Predictions of a model fitted to DFT for possibly hypothetical materials (not calculations):

MgV4Cd2SiS11 in Imm2, no. 44 / ML-DD-RSH-CAM with spin-orbit coupling / estimated VBM–CBM gap 1.9 eV
Bi5V2O12 in P2_1, no. 4 / ML-HSE06 / estimated VBM–CBM gap 2.5 eV
Pb2BiNiO6 in P2_1/m, no. 11 / ML-HSE06 / estimated VBM–CBM gap 0.0 eV
Li2Pt6Cu in P1 / ML-HSE06+D3 / estimated VBM–CBM gap 0.0 eV
LaPr3Sn3CO12F4 in P2_1, no. 4 / ML-HSE06 with spin-orbit coupling (remark: 4f levels left out) / estimated VBM–CBM gap 4.7 eV
Ca13Y6F43 in R3 / ML-HSE06 / estimated VBM–CBM gap 1.3 eV
HgTiSO6 in P1, no. 1 / ML-HSE06 / estimated VBM–CBM gap 3.6 eV
Ac3Zn2MnO9 in P-3m1, no. 164 / ML-HSE06 / estimated VBM–CBM gap 0.0 eV
Cs6Zn7Sb4P4 in P3, no. 143 / ML-HSE06 / estimated VBM–CBM gap 1.0 eV
Rb3K2TlBr6 in C2/m / ML-HSE06 / estimated VBM–CBM gap 4.7 eV
Ca3Cd7(OH)10F10 in P2_1/m, no. 11 / ML-HSE06+D3 / estimated VBM–CBM gap 4.1 eV
Zn35Sn(CN2)36 in I-42m, no. 121 / ML-HSE06 / estimated VBM–CBM gap 3.7 eV
Sm2Sn2O7 in P2_1/c, no. 14 / ML-HSE06 (remark: 4f levels left out) / estimated VBM–CBM gap 3.9 eV
Np2TlZnBr8F3 in Cmmm, no. 65 / ML-HSE06 / estimated VBM–CBM gap 3.1 eV
CaPtSiO5 in C2/c, no. 15 / ML-HSE06 / estimated VBM–CBM gap 2.1 eV
Cu2BeSiO4 in Pc, no. 7 / ML-HSE06 / estimated VBM–CBM gap 2.4 eV